{"compound": "VPt on ZnSe(110)", "method": "ML-r2SCAN", "γ_int [J m⁻²]": 1.3}
{"compound": "Ba3HgNb2O9", "space_group": "P-3m1", "system": "neutral O vacancy, O-rich", "method": "ML-r2SCAN", "energy of formation [eV]": 3.1}